Surrogate-model predictions

formula, theory, work of separation [J/m²]
Fm-3m Co2MnSi(111) on top of C2/m TaSb2(001), ML-predicted r²SCAN+rVV10, 3.97